Machine-learning estimates, not calculations

| crystal | case | functional | result |
|---|---|---|---|
| monoclinic ZrO2 | interstitial H next to interstitial Na | ML-HSE06 | binding energy (positive if they attract) (between neutral defects) 2.62 eV |
| zinc-blende AlAs | H interstitial and one F atom in an interstitial position on neighbouring sites | ML-HSE06 | binding energy (positive if they attract) (F_i(-1) + H_i(-1) → F_i–H_i(-2)) -0.31 eV |